Zn5Hg3Se7S (space group C2/c) | ML-r2SCANh | formation energy per atom: -0.65 eV atom⁻¹
LaAlSiBON glass (18.2 at.% La, 11.8 at.% Al, 6.3 at.% Si, 5.9 at.% B, 39.8 at.% O and 17.9 at.% N) | ML-DFT (r2SCAN) (remark: a learned potential made the glass) | static relative permittivity εr: 16.5
Ag8GaFe2 (space group C2/m, no. 12), (100)-oriented surface | ML-DFT (r2SCAN) | surface energy σ: 1.06 J m⁻²
Ni3Se2(01-12) on top of KCl(100) | ML-r2SCAN+rVV10 with HSE06 band edges (remark: this method failed a lab check) | n-type Schottky barrier height: 3.44 eV
YSc28Sn8Pd13Au14 (space group R-3m) | ML-DFT (r2SCAN) | B0: 107 GPa
Y3Ag2Ga3 (space group Cmcm, no. 63) | ML-DFT (r2SCAN) | plasma frequency: 2.86 eV
Cu7BiAs3O18 (space group P1, no. 1) | ML-r2SCAN+U and HSE06 | static k value: 13.5
NaCoO2 (space group P-1) | ML-r2SCAN+U+rVV10 | shear modulus: 93 GPa